- CrSbS3 (R-3, #148): ML-r2SCAN+rVV10 average electron effective mass 1.0 m0
- Hf3Pt4In2Sb2 (I-42m, #121): ML-r²SCAN average electron effective mass 0.5 m0
- NaRbGa2Te4 (P-1): ML-r2SCAN+rVV10 average electron effective mass 0.5 m0
- La4MnOS6 (P21, #4): ML-r²SCAN average electron effective mass 2.7 m0